All values below are estimates from a machine-learned model of what the named method would give, not calculations or measurements. Some random noise has been added.

As for the Nb(110)/HfSi(210) (FeB structure) junction incorporating a sheet density of 3.8e14 C atoms per cm² (remark: not checked against measurements), the relaxed work of separation (cost per unit area of detaching the film, with the impurity on the more favourable face) with surrogate r2SCAN comes out at 3.3 J/m².
Next is CuAu(101) bonded to 4H-type SiC(11-20) with N at 3/4 monolayer coverage in between (remark: this method failed its lab check), where surrogate r2SCAN+rVV10 puts the work of separation (relaxed, with the impurity staying on whichever surface gives the lower energy) at 1.0 J/m2.
For the interface between Au(111) and Ti-ended 211 MAX-type Ti2SC(0001) containing a sheet density of 1.3e15 B atoms per cm² (remark: this method has passed no lab check, and failed one on pairs that react), surrogate r2SCAN+rVV10 gives the interfacial work of separation (both surfaces relaxed, impurity retained by the one that binds it more strongly) as about 3.4 J/m².
The value we adopt for the surrogate r2SCAN+rVV10 relaxed separation energy per unit area of the Sn(100)/α-cristobalite-type SiO2(111) interface after the addition of 1.3e15 atoms/cm² of O (remark: this method failed a lab check: a work of adhesion's change between two substrates) is about 0.5 J/m2.
For the Mo(110)/C-ended W2C(110) (ζ-Fe2N structure) stack with S at a coverage of 1/2 ML between the layers (remark: not checked against measurements), the surrogate r2SCAN work of separation is 0.71 J/m².
We consider the Au(001)-on-Si-ended FeSi-type CoSi(111) interface carrying H at a coverage of 0.81 ML (remark: this method has passed no lab check, and failed one on pairs that react), for which the surrogate r2SCAN+rVV10 relaxed work of separation (cost per unit area of detaching the film, with the impurity on the more favourable face) is 1.45 J/m².
The short answer is that the surrogate r2SCAN+rVV10 work of separation (relaxed, with the impurity staying on whichever surface gives the lower energy) for In(101) on RuO2(110) (rutile structure) with 9.2e14 atoms/cm² of F trapped beneath the film (remark: this method has passed no lab check, and failed one on pairs that react) is 1.8 J/m².
Result for the Cu(111)/Nb-ended NbB2(0001) (aluminium diboride structure) junction incorporating N impurities at 5.3e14 cm⁻² (remark: this method has passed no lab check, and failed one on pairs that react), surrogate r2SCAN+rVV10 level, work of separation (relaxed separated slabs minus the joined interface, per unit area, with the impurity on its preferred side): 3.0 J/m².
For the In(101)/Al-ended LiAlO2(101) (γ-LiAlO2 structure) boundary decorated with a sheet density of 6.0e14 S atoms per cm² (remark: this method failed a lab check: a work of adhesion's change between two substrates), surrogate r2SCAN+rVV10 gives the relaxed work of separation (impurity left on the energetically preferred surface) as 1.4 J/m².
In the surrogate r2SCAN+rVV10 description of In(101) bonded to ZrC(001) (rock salt structure) with C at 13.6 atoms per nm² in between (remark: this method has passed no lab check, and failed one on pairs that react), the relaxed work of separation (impurity left on the energetically preferred surface) is 1.1 J/m2.
In this work, the interfacial work of separation for Cu(001) in contact with TaN(001) (rock salt structure) across an interface containing S at a coverage of 3/4 ML (remark: this method has passed no lab check, and failed one on pairs that react) at the surrogate r2SCAN+rVV10 level is about 2.09 J/m².
Surrogate r2SCAN+rVV10 predicts the relaxed interfacial work of separation for a layer of Pt(111) on a substrate of rock salt-type VN(001) with a sheet density of 1.2e15 N atoms per cm² sandwiched between them (remark: this method has passed no lab check, and failed one on pairs that react) to be about 0.9 J/m2.
The relaxed work of adhesion obtained with surrogate r2SCAN for the CuAu(101)-on-Zr-ended ZrB2(0001) (aluminium diboride structure) interface carrying an amount of F equivalent to 1/4 ML (remark: not checked against measurements) is about 1.63 J/m2.
For Sr(111) on Ta2C(01-11) (anti-CdI2 structure) with 4.3 atoms of B per square nanometre trapped beneath the film (remark: not checked against measurements), surrogate r2SCAN gives the relaxed work of separation (impurity left on the energetically preferred surface) as 2.34 J/m².
For Co(0001) deposited over B at 0.33 monolayer coverage on baddeleyite-type HfO2(111) (remark: not checked against measurements), we find the surrogate r2SCAN relaxed work of separation to be about 1.4 J/m2.
Estimated interfacial work of separation (both surfaces relaxed, impurity retained by the one that binds it more strongly) for W(110) on Hf-ended orthorhombic perovskite-type SrHfO3(101) with 9.0e14 atoms/cm² of Cr trapped beneath the film (remark: not checked against measurements) (surrogate r2SCAN): 1.7 J/m2.
The surrogate r2SCAN+rVV10 number for the relaxed separation work of the Ni(111)/Ta-ended tungsten carbide-type TaN(0001) interface after the addition of Al at an areal density of 3.0 nm^-2 (remark: this method has passed no lab check, and failed one on pairs that react) is 5.24 J/m2.
What does surrogate r2SCAN give for the work of separation of Sr-ended orthorhombic perovskite-type SrHfO3(101) coated with Mo(110), with F at a coverage of 2/3 ML at the boundary (remark: not checked against measurements)? 0.4 J/m².
